compound & space group & method & effective mass of a hole (m*$_{h}$) [m_0] \\
\hline
Be$_{3}$PtTe$_{4}$ & P4$_{2}$/mmc & ML-r2SCAN+rVV10 & 0.51 \\